Estimates, from a fitted model

Columns: ML-estimated longitudinal velocity [m/s]; ML-estimated isotropic shear modulus [gigapascals]
InCu0.38Ag0.62Te2 | 3300, 16.2
WFe1.5B0.5 | 5814, 143
Al8 Ce1 Sn2 | 5132, 34.2
In1 O2 Rb1 | 5000, 48.6
Sc2(NiGe)3 | 5643, 67
Cr0.25Fe0.75 | 5962, 91
As2SrO4 | 3900, 20.9
Pb6 Rb3 Sr2 | 2300, 9.6